Learned estimates of DFT results for possibly hypothetical materials (not simulated directly).

When a-Al-Si-La-O-N (cation ratio Al:Si:La = 48:30:22, N/(N+O) = 0.06) is calculated with ML-r2SCAN with HSE06's shift (remark: a learned potential made the glass; this method failed a lab check), the predicted E$_g$ (Tauc) is 5.81 eV.